Calculated results with some random noise added

formula	space group	case	method	remark	transition level above valence band (+5/+3) [eV]
monoclinic HfO2	P21/c	N on O's site next to S on O's site	approximate HSE06	N_O–S_O(+5) may not be converged; the host may rearrange around N_O–S_O(+3); a level of N_O–S_O may be missing	1.86